Estimated by a model fitted to DFT

compound  system  functional  binding energy of the neutral pair [eV]
monoclinic HfO2  Na_i defect in the first coordination shell of Mg at a site normally held by Hf  ML-predicted HSE06  4.78